Surrogate-model predictions

Calculations on a Ta(110) coating on CaSnO3(001) with ML-r2SCAN+rVV10 (remark: this method failed a lab check: a work of adhesion's change between two substrates) yield an interfacial work of separation of 4.23 J/m².

Calculations on Pnnm OsSb2(010) on Pnma LaRhO3(001) with ML-r2SCAN+rVV10 yield an interfacial work of separation of 1.86 J/m².

With ML-r2SCAN+rVV10, we obtain for P63/m Nb3S4(10-10) on P213 RuSi(110) (remark: this method failed a lab check: work of separation) an interfacial work of separation of 1.97 J/m².

Calculations on a Pt(111) coating on W2C(101) with ML-r2SCAN+rVV10 (remark: this method has passed no lab check, and failed one on pairs that react) yield an interfacial work of separation of 4.49 J/m².

Calculations on a Sr(001) coating on OsB2(110) with ML-r2SCAN+rVV10 (remark: this method has passed no lab check, and failed one on pairs that react) yield an interfacial work of separation of 2.06 J/m².

Calculations on KLaO2(10-14) with a V(100) overlayer with ML-r2SCAN+rVV10 (remark: this method failed a lab check: work of separation) yield an interfacial work of separation of 0.94 J/m².

With ML-r2SCAN+rVV10, we obtain for ThRh3(110) with a FeAl6(001) overlayer an interfacial work of separation of 5.27 J/m².

With ML-r2SCAN+rVV10, we obtain for Ti5Se4(100) with a NbTe4(100) overlayer an interfacial work of separation of 0.64 J/m².

Calculations on BaZrO3(110) with a MoN(10-10) overlayer with ML-r2SCAN+rVV10 (remark: this method failed a lab check: work of separation) yield an interfacial work of separation of 1.74 J/m².

Calculations on AlP(110) with a LaH2(111) overlayer with ML-r2SCAN+rVV10 (remark: this method failed a lab check: work of separation) yield an interfacial work of separation of 1.34 J/m².

Calculations on PtSb(10-10) with a hexagonal La(0001) overlayer with ML-r2SCAN+rVV10 yield an interfacial work of separation of 2.61 J/m².

Calculations on HfGeTe4(010) with a TiRe(111) overlayer with ML-r2SCAN+rVV10 (remark: this method failed a lab check: work of separation) yield an interfacial work of separation of 2.24 J/m².